Estimates for ideal, clean interfaces

Calculations on Si(100) with a Zr$_3$Ge(100) overlayer with estimated r2SCAN+rVV10 (remark: this method failed a lab check: work of separation) yield a work of separation of 3.56 J/m².